# Values estimated by a neural network for materials that may not exist

Compound & Space group & Functional & Shear elastic modulus [GPa] \\
\hline
trigonal SnCoP2S8 & P-3 & ML-r2SCAN & 20 \\